These calculated values have been blurred a little, so none is exact

approximate HSE06 run on polar orthorhombic HfO2, substitutional Ta on the Hf site adjacent to Y at a site normally held by Hf finished: binding energy of the complex formed via Ta_Hf(+1) + Y_Hf(0) → Ta_Hf–Y_Hf(+1) = 0.06 eV
approximate HSE06 run on 4H-SiC (P63mc), nearest-neighbor pair of Ti in place of one Si atom and substitutional F on the C sublattice finished: binding energy (positive if they attract) (F_C(0) + Ti_Si(-1) → F_C–Ti_Si(-1)) = 2.4 eV
approximate HSE06 run on Hf0.5Zr0.5O2 in hafnia's polar orthorhombic form, with Hf and Zr in alternate (001) planes, single Y atom replacing Hf with the Sr_Hf substitutional defect as its nearest neighbour finished: pair binding energy (Sr_Hf(-2) + Y_Hf(-1) → Sr_Hf–Y_Hf(-3)) = -0.25 eV
approximate HSE06 run on monoclinic ZrO2 (P21/c), N on O's site next to N on O's site finished: stabilization energy of the pair in N_O(+2) + N_O(+2) → N_O–N_O(+4) = 3.51 eV
approximate HSE06 run on 2H-WS2 (P63/mmc), Mo_W-H_i complex finished: binding energy for Mo_W(0) + H_i(-1) → Mo_W–H_i(-1) = 0.34 eV
approximate HSE06 run on θ-Al2O3, Hf_Al-N_O pair finished: fixed-charge binding energy for Hf_Al(+1) + N_O(0) → Hf_Al–N_O(+1) = -0.33 eV
approximate HSE06 run on rock-salt MgO, Al_Mg-V_O complex finished: binding energy (positive if they attract) (between neutral defects) = -0.03 eV
approximate HSE06 run on silicon, Au at a Si site paired with a H_i interstitial finished: complex binding energy with E_F at the conduction band's bottom = 1.32 eV
approximate HSE06 run on wurtzite GaN, Al_Ga-C_N complex (remark: the host may rearrange around C_N(+3)) finished: binding energy (positive if they attract) (Fermi level at the valence band's top) = -0.03 eV
approximate HSE06 run on alpha-CaF2, Ca vacancy paired with a vacant Ca site (remark: v_Ca–v_Ca(-4) may not be converged) finished: binding energy (Fermi level at the conduction band's bottom) = -2.4 eV
approximate HSE06 run on α-quartz SiO2, single F interstitial paired with As on the Si sublattice at nearest-neighbour distance (remark: the host may rearrange around As_Si–F_i(-2); F_i can rearrange into a lower defect) finished: binding energy (positive if they attract) (Fermi level at the conduction band's bottom) = -0.24 eV
approximate HSE06 run on zinc-blende BN, Mg on B's site next to a vacancy of B (remark: Mg_B–v_B(+1) can rearrange into a lower defect; the host may rearrange around Mg_B–v_B(+1); Mg_B–v_B can rearrange into a lower defect) finished: binding energy evaluated at the valence band's top = 0.94 eV
approximate HSE06 run on molybdenite (MoS2) (P63/mmc), Cl on S's site next to W on Mo's site finished: binding energy when E_F lies at mid-gap = -0.13 eV
approximate HSE06 run on monoclinic Ga2O3, Cl_O-Zn_Ga pair finished: binding energy at E_F = the conduction band's bottom = 1.17 eV
approximate HSE06 run on 2H-AlN, 1NN complex of the B_Al substitutional defect with one N atom in an interstitial position finished: defect-pair binding energy for B_Al(+1) + N_i(+2) → B_Al–N_i(+3) = 1.77 eV
approximate HSE06 run on zinc-blende AlAs, Be on Al's site next to Be on Al's site finished: reaction energy gain for Be_Al(-1) + Be_Al(-1) → Be_Al–Be_Al(-2) = -0.11 eV